1. Y12Sc3V3Te4C8 (P-1): ML-r2SCAN+rVV10 net spin moment 0.001 Bohr magnetons per atom
2. InCu2Te8S2 (R-3c): ML-r2SCAN+rVV10 density of states at the Fermi level 0.416 per eV per atom
3. In2MgPdO6 (P21/c): ML-HSE06 birefringence magnitude 0.125
4. Al2SbP (P-4m2): ML-r2SCAN+rVV10 and r2SCAN maximum thickness-shear-mode (TSM) coupling coefficient k² 0.1 %